Task: estimate the ML-DFT-r2SCAN result for AlSc₃Se₆ (space group Pm, monoclinic).
Answer: bulk modulus B 44.7 GPa

Task: estimate the ML-r²SCAN+rVV10 result for Al₂HgTe₃Se (space group P1, triclinic).
Answer: bulk modulus B 33.5 GPa

Task: estimate the ML-DFT-r2SCAN result for Ga₃MgGe (space group Cm, monoclinic).
Answer: bulk modulus B 58 GPa

Task: estimate the ML-DFT-r2SCAN result for PdMoMnTiSc₈ (space group Cm, monoclinic).
Answer: bulk modulus B 71 GPa